Learned estimates of DFT results (not simulated directly).

Q: What does ML-r2SCAN+rVV10 give for the Rh (111)/Mo2C (101) (ζ-Fe2N type) interface (remark: this method failed a lab check)?
A: The work of separation W_sep is 4.47 J/m².

Task: estimate the ML-r2SCAN+rVV10 result for the Ru (0001)/ZrO2-ended BaZrO3 (001) (cubic perovskite type) interface (remark: this method failed a lab check).
Answer: work of separation W_sep 1.43 J/m²

Q: What does ML-r2SCAN+rVV10 give for the Bi (0001)/ZrO2 (−111) (baddeleyite structure) interface (remark: this method failed a lab check)?
A: The work of separation W_sep is 0.38 J/m².

Task: estimate the ML-r2SCAN+rVV10 result for the Li (110)/MgO (001) (rock salt type) interface (remark: this method failed a lab check).
Answer: work of separation W_sep 0.59 J/m²

Q: What does ML-r2SCAN+rVV10 give for In(101) on LiCl(001) (rock salt structure) (remark: this method failed a lab check)?
A: The work of separation W_sep is 0.25 J/m².

Q: What does ML-r2SCAN+rVV10 give for the Co (0001)/ZnF2 (100) (rutile type) interface (remark: this method failed a lab check)?
A: The work of separation W_sep is 0.80 J/m².

Task: estimate the ML-r2SCAN+rVV10 result for Pt(111) on Mo-ended Mo3Si(001) (A15 structure) (remark: this method failed a lab check).
Answer: work of separation W_sep 4.63 J/m²

Q: What does ML-r2SCAN+rVV10 give for Al(111) on PtCoO2(01−12) (delafossite structure) (remark: this method failed a lab check)?
A: The work of separation W_sep is 2.78 J/m².

Task: estimate the ML-r2SCAN+rVV10 result for the Au (001)/CeO2 (110) (fluorite type) interface (remark: this method failed a lab check).
Answer: work of separation W_sep 0.89 J/m²

Q: What does ML-r2SCAN+rVV10 give for AgMg(110) on WSi2(001) (molybdenum disilicide structure) (remark: this method failed a lab check)?
A: The work of separation W_sep is 2.27 J/m².

Task: estimate the ML-r2SCAN+rVV10 result for Rh(111) on TiSi2(010) (C54 structure) (remark: this method failed a lab check).
Answer: work of separation W_sep 4.85 J/m²

Task: estimate the ML-r2SCAN+rVV10 result for the Ir (001)/Li2O (111) (antifluorite type) interface (remark: this method failed a lab check).
Answer: work of separation W_sep 1.17 J/m²

Task: estimate the ML-r2SCAN+rVV10 result for the Nb (110)/Ni2Si (100) (Co2Si type) interface (remark: this method failed a lab check).
Answer: work of separation W_sep 4.33 J/m²

Task: estimate the ML-r2SCAN+rVV10 result for the Na (110)/YB2 (10−11) (aluminium diboride type) interface (remark: this method failed a lab check).
Answer: work of separation W_sep 0.98 J/m²

Task: estimate the ML-r2SCAN+rVV10 result for Tl(0001) on Li3PO4(110) (lithiophosphate structure) (remark: this method failed a lab check).
Answer: work of separation W_sep 0.29 J/m²

Task: estimate the ML-r2SCAN+rVV10 result for the Ni (111)/Mo-ended MoC (0001) (tungsten carbide type) interface (remark: this method failed a lab check).
Answer: work of separation W_sep 5.02 J/m²